Estimates, from a fitted model

Cs$_{2}$Co has an ML-estimated highest phonon frequency of approximately 245 cm⁻¹.

"Ca$_{2}$HfO$_{4}$","ML-estimated highest optical phonon frequency","700 cm^-1"

Right, the ML-estimated highest zone-centre phonon frequency of PrOF is 430 wavenumbers.

KAlCH$_{2}$O$_{5}$ is associated with an ML-estimated highest phonon frequency of 3126 cm^-1.